Compound & Symmetry & Functional & Energy difference from the first conduction band to the next with the same spin [eV] \\
\hline
AlTlCrSnO8 & P-4 & ML-r2SCAN+U & 0.14 \\
UB12Br12 & P31c & ML-r2SCAN & 0.04 \\